Provenance: each value below was estimated by a machine-learned model emulating the named method, and none was calculated or measured. Some random noise has been added.

This section concerns the Al (111)/tetragonal zirconia-structured HfO2 (101) stack with 4.5e14 atoms/cm² of P between the layers (remark: this method failed a lab check: a work of adhesion's change between two substrates), whose relaxed separation work in ML-predicted r2SCAN+rVV10 is 1.10 J m⁻².
[ML-predicted r²SCAN] The relaxed film-substrate work of separation for Si-terminated Ti3SiC2 (0001) covered first with a sheet density of 4.9e14 O atoms per cm² and then with W (110) (remark: not checked against measurements) is 2.8 J m⁻².
[ML-predicted r²SCAN] The work of adhesion (energy per area to part the interface into relaxed surfaces, leaving the impurity where the energy is lower) for an overlayer of Pd (111) on MoC (10-10) with 7.3e14 atoms/cm² of N at the buried interface (remark: not checked against measurements) is about 2.3 J m⁻².
Applied to the Pt (001)/NaTaO3 (120) boundary decorated with O at a dose of 1.2e15 cm^-2 (remark: not checked against measurements), ML-predicted r²SCAN gives the relaxed work of separation as 0.23 J m⁻².
[ML-predicted r²SCAN] The work of adhesion (energy per area to part the interface into relaxed surfaces, leaving the impurity where the energy is lower) for an overlayer of Pd (111) on Mo2C (111) with 7.1 F atoms per square nanometre at the buried interface (remark: not checked against measurements) is 0.4 J m⁻².
Our ML-predicted r²SCAN estimate of the work of separation for the Na (110)/LaAlO3 (10-10) interface with Zr at 1.45 monolayer coverage (remark: not checked against measurements) is 1.21 J m⁻².
The ML-predicted r2SCAN+rVV10 value of the relaxed adhesion energy (work per area to split the interface, minimized over which surface keeps the impurity) for the interface between CuPd (110) and Mo2N (001) containing P at an areal density of 5.5 nm^-2 (remark: this method has passed no lab check, and failed one on pairs that react) is 2.7 J m⁻².
The ML-predicted r2SCAN+rVV10 data give the work of separation (relaxed, with the impurity staying on whichever surface gives the lower energy) for an overlayer of TiN (001) on tetragonal zirconia-structured HfO2 (101) with 11.1 atoms/nm² of C at the buried interface (remark: this method failed a lab check: a work of adhesion's change between two substrates) as 0.6 J m⁻².
Note on Sn (100) on ε-TaN-structured TaN (11-20) with a sheet density of 6.7e14 B atoms per cm² where the two meet (remark: this method has passed no lab check, and failed one on pairs that react): relaxed work of separation (impurity left on the energetically preferred surface) with ML-predicted r2SCAN+rVV10 is about 1.5 J m⁻².
ML-predicted r²SCAN work of adhesion (energy per area to part the interface into relaxed surfaces, leaving the impurity where the energy is lower) for the Sr (111)/Al-terminated V2AlC (0001) boundary decorated with 7.8e14 O atoms per square centimetre (remark: not checked against measurements): 0.52 J m⁻².
The separation energy per unit area (after relaxation, impurity kept on the side that minimizes the energy) for the interface between Cu (111) and V2O5 (001) containing 12.2 B atoms per square nanometre (remark: this method failed a lab check: a work of adhesion's change between two substrates), according to ML-predicted r2SCAN+rVV10, is about 1.7 J m⁻².
The ML-predicted r2SCAN+rVV10 work of separation for the Al (111)-on-tetragonal zirconia-structured HfO2 (101) interface carrying 8.9 H atoms per square nanometre (remark: this method failed a lab check: a work of adhesion's change between two substrates) is 0.92 J m⁻².
Note on W (110)/B-terminated Mo2B (001) with S at 13.1 atoms per nm² between film and substrate (remark: not checked against measurements): work of separation (relaxed, with the impurity staying on whichever surface gives the lower energy) with ML-predicted r²SCAN is about 1.7 J m⁻².
Estimated relaxed work of separation (cost per unit area of detaching the film, with the impurity on the more favourable face) for the Sn (100)/SnO (001) interface after the addition of 1.2e15 Si atoms per square centimetre (remark: not checked against measurements) (ML-predicted r²SCAN): 0.34 J m⁻².
The ML-predicted r2SCAN+rVV10 number for the relaxed work of separation of Bi (0001) bonded to Sc2O3 (110) with C at an areal density of 2.9 nm^-2 in between (remark: this method failed a lab check: a work of adhesion's change between two substrates) is 0.3 J m⁻².
